Properties predicted by machine learning for materials that may not exist.

Task: estimate the ML-r2SCAN+U result for Ni2Rh2O5 [Pba2].
Answer: enthalpy of formation -1.02 eV atom⁻¹

Q: What does ML-DFT-r2SCAN give for La6PdTa2S3 [P2/m]?
A: The estimated band-gap energy is 0.00 eV.